Machine-learning estimates for real and hypothetical materials.

ML-r²SCAN gives CaLa on amorphous HfO2 (remark: a learned potential made the glass) an unrelaxed W_sep of 3.0 J/m^2.
ML-r²SCAN gives the amorphous HfO2/Pt3Pd interface, with 7 O/nm² at the interface (remark: a learned potential made the glass) an unrelaxed W_sep of 2.0 J/m^2.
ML-r²SCAN gives Sr3Ta on amorphous ZrO2 (remark: a learned potential made the glass) an unrelaxed W_sep of 3.2 J/m^2.
ML-r²SCAN predicts that the amorphous Al2O3/ZnCr interface (remark: a learned potential made the glass) has an unrelaxed W_sep of 0.9 J/m^2.